Note: every value here is a machine-learned estimate of the named method's result; none was calculated or measured. Some random noise has been added.

In this work, the pairing energy (energy cost of separating the pair) for neutral pair from neutral constituents for the complex formed by substitutional Mn and interstitial Mo (Mn$_{\mathrm{Ge}}$–Mo$_{\mathrm{i}}$) in diamond-cubic Ge at the estimated HSE06 level is about 2.9 eV.
In this work, the stepwise interstitial binding energy for interstitial Ta bound to a vacancy decorated with two In on adjacent substitutional sites in diamond-cubic Ge (Fd-3m) (remark: all defects neutral) at the estimated HSE06 level is 1.9 eV.
For one O atom in an interstitial position held at the B4V cluster in diamond cubic Si (Fd-3m), estimated HSE06 gives the trap binding energy (last interstitial only, all species neutral, positive if trapped) as 1.9 eV.
Next is the Cl-Ni pair (Clᵢ–Niᵢ) in α-germanium, where estimated HSE06 puts the binding energy E_b (> 0 is attractive) for neutral pair from neutral constituents at 0.0 eV.
Note that the estimated HSE06 vacancy-dopant cluster binding energy (amount by which the neutral cluster lies below all its isolated neutral parts) for a vacancy with two S and one Be on neighbouring lattice sites in diamond cubic silicon (Fd-3m) is about 7.4 eV.
Density functional theory with estimated HSE06 puts the incremental binding energy (separate cluster and interstitial minus the combined complex, all neutral) for α-germanium containing the Co interstitial attached to the vacancy-centred As2V cluster at about 3.47 eV.
Estimated E_b (neutral defects, positive means attraction) for Ni on Si's site next to Y on Ge's site in zinc-blende SiGe (F-43m, an ordered alloy) (estimated HSE06): 1.8 eV.
When a defect pair of a palladium dopant on a germanium site and a tungsten dopant on a germanium site (Pd_Ge–W_Ge) in zinc-blende GeSi (F-43m, No. 216, an ordered alloy) is treated with estimated HSE06, the Eb (neutral pair from neutral constituents, > 0 is attractive) is 0.6 eV.
Entry for the dopant-decorated vacancy AlTe2V in diamond cubic Si (Fd-3m) (remark: all defects neutral): estimated HSE06 total cluster binding energy = 7.3 eV.
